A fitted model's guesses for possibly hypothetical materials (not calculations).

[ML-r²SCAN] Y3Mg3Ag2 (P-62m): electronic density of states at the Fermi level N(EF) = 0.88 per eV per atom
[ML-r²SCAN] orthorhombic Sr11Sc4In9 (Cmmm): electronic density of states at the Fermi level N(EF) = 0.506 per eV per atom
[ML-r²SCAN] tetragonal Nb2Ga8Mo7Pd3 (I4/mmm): electronic density of states at the Fermi level N(EF) = 0.485 per eV per atom
[ML-r²SCAN] rhombohedral Hf12ZrN7 (R-3): electronic density of states at the Fermi level N(EF) = 0.507 per eV per atom
[ML-GGA-PBEsol] Zr31N32 (P321): electronic density of states at the Fermi level N(EF) = 0.257 per eV per atom
[ML-GGA-PBEsol] tetragonal Ca4La3Mg2Zn3 (I4/m): electronic density of states at the Fermi level N(EF) = 0.95 per eV per atom
[ML-r2SCAN+rVV10] monoclinic CaLa2ScBi4 (P2/m): electronic density of states at the Fermi level N(EF) = 0.414 per eV per atom
[ML-r²SCAN] monoclinic LaMg3Zn (P21/m): electronic density of states at the Fermi level N(EF) = 0.558 per eV per atom